At the ML-DFT (r2SCAN) level, Zr3SbN (Cmcm) shows a reflectance (633 nm) of 54 %.
At the ML-r2SCAN+rVV10 with HSE06 band edges level, NbSe2 (0001) [P63/mmc] deposited on AlRhN2 (010) [Pmc21] [wurtzite (10-10)] (remark: this method failed a lab check) shows a hole barrier of 0.8 eV.
At the ML-r2SCAN+rVV10 level, the titanium tantalum selenide TiTa2Se6 (C2/m) shows a lowest plasmon of 20 eV.
According to ML-DFT (r2SCAN), the (011) surface of BaBeF4 (P21/c) (from the bulk band edges) has an electron affinity of 0.4 eV.
At the ML-DFT (r2SCAN) level, the (0 1 0) Rb2In2Te6O16 surface (P-1) shows a tensile surface stress averaged over directions of 0.2 N/m.
According to ML-r2SCAN+rVV10, Sr8P4OF2 (I4/mmm) has a gap slope with pressure of -18 meV/GPa.
At the ML-r2SCAN+rVV10 level, Fm-3m ZrO2(111) on P43212 ZnP2(001) shows a shortest distance across of 2.0 Å.
According to ML-DFT (r2SCAN), the ruthenium protactinium selenide RuPa3Se6 (P6322) (remark: probably metallic, and in good metals electrons carry most of the heat) has a minimum lattice thermal conductivity of 0.53 W/(m K).
According to ML-DFT (r2SCAN), the hafnium platinum aluminum antimonide Hf6PtAlSb (P-6) has a resistivity times mean free path along worst axis of 57 ×10⁻¹⁶ Ω m².
According to ML-DFT (r2SCAN), the magnesium zirconium oxide MgZrO3 (Pbca) has a cohesive energy of 6.6 eV/atom.
At the ML-DFT (r2SCAN) level, the Ba-Sr-Ca-La compound Ba28SrCa2La (C2/m) shows a wavelength (dip in reflectance) of 508 nm.
According to ML-DFT (r2SCAN), the zirconium niobium carbide Zr2NbC3 (C2/m) has a states at Fermi level of 0.25 per eV per atom.